Crystal; Space group; Case; Theory; Remark; Result
Pm-3m YZn(100) on Fm-3m SrS(100); -; -; ML-r2SCAN+rVV10 with HSE06 band edges; this method failed a lab check; Schottky barrier height for electrons 0.39 eV
In₀.₃₇₅Ga₀.₆₂₅As₀.₃₁₂₅P₀.₆₈₇₅–AlGaAs (Al content 6.25%) heterointerface, (001) orientation, at the in-plane lattice constant of In₀.₁₈₇₅Al₀.₈₁₂₅As₀.₀₆₂₅P₀.₉₃₇₅; -; -; ML-HSE06+SOC; this method failed a lab check; hole barrier from In₀.₃₇₅Ga₀.₆₂₅As₀.₃₁₂₅P₀.₆₈₇₅ into Al₀.₀₆₂₅Ga₀.₉₃₇₅As -0.24 eV
CaSnN₂; Pna2₁; (010) surface plane, from the bulk band edges; ML-hybrid DFT (HSE06); -; E_vac − E_VBM 4.78 eV
Zr₆MnIr₅; Cmmm; neutral V(Zr) center, Zr-rich regime; ML-DFT (r2SCAN); -; energy of formation 1.80 eV